{"formula": "rhombohedral Ga2O3(01-12)/rhombohedral AlF3(01-12) junction", "xc": "ML-r²SCAN+rVV10", "shortest nearest-neighbour distance across the interface [Å]": 1.81}
{"formula": "tetragonal CuGaSe2(110)/cubic K2Te(111) junction", "xc": "ML-r²SCAN+rVV10", "shortest nearest-neighbour distance across the interface [Å]": 2.71}
{"formula": "cubic NaCl(100)/cubic LiH(100) junction", "xc": "ML-r²SCAN+rVV10", "shortest nearest-neighbour distance across the interface [Å]": 2.50}
{"formula": "orthorhombic AgCu2PS4(010)/cubic GeTe(110) junction", "xc": "ML-r²SCAN+rVV10", "shortest nearest-neighbour distance across the interface [Å]": 2.68}
{"formula": "I-4 Hg2GeSe4(001) on Pm-3m TlBr(110)", "xc": "ML-r²SCAN+rVV10", "shortest nearest-neighbour distance across the interface [Å]": 2.85}
{"formula": "hexagonal NbSe2(0001)/orthorhombic AlGaN2(010) [wurtzite (10-10)] junction, fit 4", "xc": "ML-r²SCAN+rVV10", "shortest nearest-neighbour distance across the interface [Å]": 2.74}
{"formula": "cubic ZrO2(110)/monoclinic InTaO4(010) junction", "xc": "ML-r²SCAN+rVV10", "shortest nearest-neighbour distance across the interface [Å]": 2.12}
{"formula": "rhombohedral RbSmSe2(10-11)/tetragonal ThOS(001) junction", "xc": "ML-r²SCAN+rVV10", "shortest nearest-neighbour distance across the interface [Å]": 2.86}
{"formula": "P63/mmc Mg(0001) on F-43m CdS(110)", "xc": "ML-r²SCAN+rVV10", "shortest nearest-neighbour distance across the interface [Å]": 2.45}
{"formula": "tetragonal MnF2(100)/4H SiC(10-10) junction", "xc": "ML-r²SCAN+rVV10", "shortest nearest-neighbour distance across the interface [Å]": 1.60}
{"formula": "cubic GeTe(100)/tetragonal Ca4P2O(001) junction", "xc": "ML-r²SCAN+rVV10", "shortest nearest-neighbour distance across the interface [Å]": 2.49}
{"formula": "cubic TiW(110) [bcc (110)]/tetragonal Zr3GeO8(101) junction", "xc": "ML-r²SCAN+rVV10", "shortest nearest-neighbour distance across the interface [Å]": 1.97}
{"formula": "rhombohedral BiAlO3(11-20)/monoclinic Ga2O3(100) junction", "xc": "ML-r²SCAN+rVV10", "shortest nearest-neighbour distance across the interface [Å]": 1.86}
{"formula": "orthorhombic Sb2S3(101)/orthorhombic BaTiO3(010) junction", "xc": "ML-r²SCAN+rVV10", "shortest nearest-neighbour distance across the interface [Å]": 2.11}
{"formula": "cubic ScS(100)/orthorhombic Pd7Se4(100) junction", "xc": "ML-r²SCAN+rVV10", "shortest nearest-neighbour distance across the interface [Å]": 2.44}
{"formula": "P63/mmc Sr(0001) on P-43m Cu3NbSe4(110)", "xc": "ML-r²SCAN+rVV10", "shortest nearest-neighbour distance across the interface [Å]": 2.81}
{"formula": "tetragonal TiAl(110)/tetragonal ZnSiAs2(110) junction", "xc": "ML-r²SCAN+rVV10", "shortest nearest-neighbour distance across the interface [Å]": 2.47}
{"formula": "rhombohedral CrCl3(0001)/tetragonal MoSi2(001) junction, fit 2", "xc": "ML-r²SCAN+rVV10", "shortest nearest-neighbour distance across the interface [Å]": 3.19}
{"formula": "monoclinic CoGe(100)/hexagonal V2GaC(0001) junction", "xc": "ML-r²SCAN+rVV10", "shortest nearest-neighbour distance across the interface [Å]": 2.35}
{"formula": "Pm-3m ErMg(110) on Pnma SrMgGe(001)", "xc": "ML-r²SCAN+rVV10", "shortest nearest-neighbour distance across the interface [Å]": 2.93}
{"formula": "orthorhombic Pd3Te2(010)/cubic RuAl(111) junction", "xc": "ML-r²SCAN+rVV10", "shortest nearest-neighbour distance across the interface [Å]": 2.51}
{"formula": "Fm-3m Al(111) on R-3m SrSn2As2(0001)", "xc": "ML-r²SCAN+rVV10", "shortest nearest-neighbour distance across the interface [Å]": 2.91}
{"formula": "rhombohedral CaGa2As2(11-20)/hexagonal MoTe2(0001) junction, fit 2", "xc": "ML-r²SCAN+rVV10", "shortest nearest-neighbour distance across the interface [Å]": 2.98}
{"formula": "cubic Pt(111)/cubic TbN(100) junction", "xc": "ML-r²SCAN+rVV10", "shortest nearest-neighbour distance across the interface [Å]": 2.16}
{"formula": "hexagonal SrCuAs(0001)/monoclinic Bi2O3(010) junction, fit 2", "xc": "ML-r²SCAN+rVV10", "shortest nearest-neighbour distance across the interface [Å]": 2.31}
{"formula": "hexagonal CdS(10-10)/cubic BeS(110) junction", "xc": "ML-r²SCAN+rVV10", "shortest nearest-neighbour distance across the interface [Å]": 2.12}
{"formula": "hexagonal InN(10-10)/tetragonal Ti2N(111) junction", "xc": "ML-r²SCAN+rVV10", "shortest nearest-neighbour distance across the interface [Å]": 1.96}
{"formula": "Pnma PtSi(100) on P42/mnm MgF2(110)", "xc": "ML-r²SCAN+rVV10", "shortest nearest-neighbour distance across the interface [Å]": 1.84}
{"formula": "orthorhombic MoO3(100)/hexagonal Ru(0001) junction", "xc": "ML-r²SCAN+rVV10", "shortest nearest-neighbour distance across the interface [Å]": 2.02}
{"formula": "hexagonal V2AlC(0001)/hexagonal Pd2Ge(11-21) junction", "xc": "ML-r²SCAN+rVV10", "shortest nearest-neighbour distance across the interface [Å]": 2.46}
{"formula": "cubic YPt3(100)/orthorhombic ZrSi2(001) junction, fit 3", "xc": "ML-r²SCAN+rVV10", "shortest nearest-neighbour distance across the interface [Å]": 2.27}
{"formula": "cubic TmAu(111)/hexagonal Ti(0001) junction, fit 3", "xc": "ML-r²SCAN+rVV10", "shortest nearest-neighbour distance across the interface [Å]": 2.67}